TaRu deposited on InAlAs2(110) / ML-r²SCAN with HSE06 band edges (remark: this method failed a lab check) / electron barrier 0.48 eV
V3Ge deposited on 6H-SiC(0001) / ML-r²SCAN with HSE06 band edges (remark: this method failed a lab check) / electron barrier 0.68 eV
In on ZnTe(110) / ML-r²SCAN with HSE06 band edges (remark: this method failed a lab check) / electron barrier 1.14 eV
VB2 deposited on Ga2AsSb(110) / ML-r²SCAN with HSE06 band edges (remark: this method failed a lab check) / electron barrier 0.00 eV
VB2 deposited on c-BN(001) / ML-r²SCAN with HSE06 band edges (remark: this method failed a lab check) / electron barrier 2.84 eV
HfRh deposited on H-terminated diamond(111) / ML-r²SCAN with HSE06 band edges (remark: this method failed a lab check) / electron barrier 4.37 eV
IrSn2 deposited on c-BN(001) / ML-r²SCAN with HSE06 band edges (remark: this method failed a lab check) / electron barrier 3.40 eV
Zr5Pb3 deposited on H-terminated diamond(111) / ML-r²SCAN with HSE06 band edges (remark: this method failed a lab check) / electron barrier 4.72 eV
Zr2Si deposited on 3C-SiC(100) / ML-r²SCAN with HSE06 band edges (remark: this method failed a lab check) / electron barrier 0.46 eV
ZrNi3 deposited on β-Ga2O3(100) / ML-r²SCAN with HSE06 band edges (remark: this method failed a lab check) / electron barrier 0.23 eV
HfSn on 3C-SiC(110) / ML-r²SCAN with HSE06 band edges (remark: this method failed a lab check) / electron barrier 0.35 eV
W5Si3 deposited on InGaP2(001) / ML-r²SCAN with HSE06 band edges (remark: this method failed a lab check) / electron barrier 0.83 eV
C49-TiSi2 deposited on GaN(000-1) / ML-r²SCAN with HSE06 band edges (remark: this method failed a lab check) / electron barrier 0.67 eV
HfNi2Ga deposited on ZnTe(110) / ML-r²SCAN with HSE06 band edges (remark: this method failed a lab check) / electron barrier 0.95 eV
TaS2 deposited on 4H-SiC(0001) / ML-r²SCAN with HSE06 band edges (remark: this method failed a lab check) / electron barrier 0.29 eV
RuO2 deposited on GaN(0001) / ML-r²SCAN with HSE06 band edges (remark: this method failed a lab check) / electron barrier 1.08 eV